Surrogate-model predictions for materials that may not exist (not first-principles results)

[ML-r2SCAN] Mn4Zn27Ni17 (Ccc2), Zn and Ni on each other's sites, charge: 0: antisite pair formation energy (nearby sites) = -0.02 eV